Q: What is the ML-estimated Debye temperature Θ_D of BaS₃Tl₄ [P4/ncc]?
A: 116 kelvins.

Q: What is the ML-estimated bulk modulus B of Mg₄Si₂O₇(OH)₂?
A: 100 GPa.